Estimated by a model fitted to DFT

estimated HSE06 gives a substitutional zinc impurity at the titanium site complexed with a titanium self-interstitial in anatase (TiO₂) a binding energy E_b (Fermi level at the host's own trapped hole's level, isolated defects minus complex) of 0.52 eV.